Estimates for ideal, clean interfaces

[ML-estimated r2SCAN+rVV10] LuMg (100) (Pm-3m) deposited on BaZnF4 (110) (Cmc21) (remark: this method failed a lab check: work of separation): work of separation = 2.7 J m-2
[ML-estimated r2SCAN+rVV10] Ir (001) deposited on TaC (110) (remark: this method has passed no lab check, and failed one on pairs that react): work of separation = 5.8 J m-2
[ML-estimated r2SCAN+rVV10] F-43m TiCoSb(110) on P4/nmm LaCuOSe(100): work of separation = 1.5 J m-2
[ML-estimated r2SCAN+rVV10] TaB2 (10-11) (P6/mmm) deposited on ZrO2 (110) (Fm-3m) (remark: this method failed a lab check: work of separation): work of separation = 1.7 J m-2